Estimated by a model fitted to DFT

{"compound": "P63/mcm Hf5Ge3(10-10) on P6/mmm ZrB2(10-11)", "method": "ML-estimated r²SCAN+rVV10", "work of separation [J/m²]": 4.2}
{"compound": "cubic TmAu(100) deposited on orthorhombic SrBi2Ta2O9(100)", "method": "ML-estimated r²SCAN+rVV10", "remark": "this method failed a lab check: work of separation", "work of separation [J/m²]": 3.41}
{"compound": "TiAl3-type NbGa3(001) deposited on orthorhombic Ag3Sn(001)", "method": "ML-estimated r²SCAN+rVV10", "work of separation [J/m²]": 1.96}
{"compound": "half-Heusler LiAlGe(110) deposited on cubic BaSnO3(100)", "method": "ML-estimated r²SCAN+rVV10", "work of separation [J/m²]": 1.91}